Estimated by a model fitted to DFT

[ML-predicted HSE06] bixbyite yttria, Cl hopping between interstitial positions, 1- charge state: migration barrier = 1.56 eV
[ML-r²SCAN] TiO2 (space group P42/mnm), P migration by the vacancy mechanism, rutile, on O's site, paired with a vacancy of O, charge +1: migration barrier = 1.78 eV
[ML-predicted r²SCAN] zinc telluride (ZnTe), Fe hopping between interstitial positions, 2+ charge state: migration barrier = 0.58 eV
[ML-predicted r²SCAN] SnO2 (space group P42/mnm), Nb migration by the interstitial mechanism, rutile, charge +2: migration barrier = 1.44 eV